At the ML-r2SCAN level, orthorhombic AlRhSc in Pnma, #62 shows a plasmonic quality −ε1/ε2 at 633 nm of 0.1. According to ML-r2SCAN, trigonal HoSi6NiAu9 in P3, #143 has a plasmonic quality −ε1/ε2 at 633 nm of 0.1.